Surrogate-model predictions

ceria (CeO₂) [Fm3̄m, No. 225], Re-Ca pair (Re_Ce–Ca_Ce) / ML-HSE06 / binding energy (positive if they attract) (between neutral defects): 4.63 eV